Values estimated by a neural network:

We ran ML-r2SCAN on rhombohedral PdAg6 (No. 166) and found that its intraband plasma frequency is 7.54 eV.